ML estimates for possibly hypothetical materials (not simulated directly)

Calculations on the Ga0.8125In0.1875P/Ga0.75Al0.25As heterojunction on AlAs0.625P0.375(001) with ML-HSE06 + spin-orbit coupling (remark: this method failed a lab check) yield a valence-band offset (In0.1875Ga0.8125P minus Al0.25Ga0.75As) of -0.33 eV.